Rough figures, taken from calculations and perturbed at random

monoclinic IGZO in P2/m, nitrogen incorporated on the oxygen sublattice adjacent to aluminum incorporated on the gallium sublattice, ordered alloy phase
functional: approximate HSE06
binding energy (positive if they attract) (between neutral defects): -0.72 eV

germanium, bismuth on a lattice site adjacent to aluminum on a lattice site
functional: approximate HSE06
binding energy (positive if they attract) (between neutral defects): 1.14 eV

gallium(III) phosphide, vacant gallium site adjacent to sulfur incorporated on the phosphorus sublattice
functional: approximate HSE06
transition level below conduction band (0/-1): 1.15 eV

4H-SiC in P63mc, vacancy of Si next to a vacancy of Si
functional: approximate HSE06
remark: v_Si–v_Si(-2) can rearrange into a lower defect; v_Si–v_Si(-3) can rearrange into a lower defect; the host may rearrange around v_Si–v_Si(-3)
transition level above valence band (-2/-3): 2.65 eV

β-gallium(III) oxide in C2/m, hafnium incorporated on the gallium sublattice adjacent to chlorine incorporated on the oxygen sublattice
functional: approximate HSE06
remark: the host may rearrange around Cl_O–Hf_Ga(0); at or just beyond a band edge in HSE06
transition level above valence band (+2/0): 4.54 eV

zinc-blende boron arsenide, diffusion of interstitial aluminum, q = +3
functional: approximate r²SCAN
migration barrier (in all three dimensions): 2.49 eV

magnesia, vacant oxygen site adjacent to a vacant magnesium site
functional: approximate HSE06
binding energy (positive if they attract) (v_Mg(-2) + v_O(+1) → v_Mg–v_O(-1)): 1.82 eV

gallium(III) nitride, silicon incorporated on the gallium sublattice adjacent to carbon incorporated on the nitrogen sublattice
functional: approximate HSE06
transition level above valence band (+1/0): 0.56 eV

aluminum nitride, interstitial nitrogen adjacent to boron incorporated on the aluminum sublattice
functional: approximate HSE06
binding energy (positive if they attract) (B_Al(+1) + N_i(+2) → B_Al–N_i(+3)): 1.63 eV

zinc-blende Si₀.₅Ge₀.₅ in F4̄3m, vacant silicon site adjacent to a vacant silicon site, ordered alloy phase
functional: approximate HSE06
remark: v_Si–v_Si(0) can rearrange into a lower defect; v_Si–v_Si(-2) can rearrange into a lower defect; v_Si–v_Si can rearrange into a lower defect
transition level above valence band (0/-2): 0.11 eV

zinc(II) oxide, tin incorporated on the zinc sublattice adjacent to fluorine incorporated on the oxygen sublattice
functional: approximate HSE06
binding energy (positive if they attract) (F_O(+1) + Sn_Zn(+2) → F_O–Sn_Zn(+3)): -0.92 eV

silicon, diffusion of interstitial copper, q = +1
functional: approximate r²SCAN
migration barrier (in all three dimensions): 0.42 eV